To the reader: each result here is what a machine-learned model estimates the named functional would give, not a calculation or measurement. Some random noise has been added.

For the interstitial-to-cluster binding energy for Ta at an interstitial site trapped by a vacancy with one C on neighbouring lattice sites in diamond cubic Si (Fd$\bar{3}$m, No. 227) (remark: all defects neutral), the ML-hybrid DFT (HSE06) value is about 4.1 eV.
The value we adopt for the ML-hybrid DFT (HSE06) pairing energy (neutral pair from neutral constituents, energy released on pairing) of the Nb_Si–Mn_i complex in Si (elemental silicon) is about 1.2 eV.
In this work, the association energy (energy cost of separating the pair) for neutral pair from neutral constituents for the gold-scandium pair (AuSi–ScSi) in silicon-I at the ML-hybrid DFT (HSE06) level is 1.3 eV.
System: a Sb-on-Ge substitution neighboring a Hf-on-Si substitution in zinc-blende SiGe (F4̄3m, atomically ordered alloy); functional: ML-hybrid DFT (HSE06); association energy for neutral defects (> 0 is attractive): 1.0 eV.
The ML-hybrid DFT (HSE06) result for the binding energy (positive if they attract) (between neutral defects) of In on Ge's site next to interstitial Zr in zinc-blende SiGe (F-43m, an ordered alloy) is 1.5 eV.
With the ML-hybrid DFT (HSE06) functional, the binding energy (positive if they attract) (between neutral defects) for Ni at a substitutional site paired with W at a substitutional site in diamond-cubic Ge (Fd3̄m, No. 227) works out to 0.49 eV.
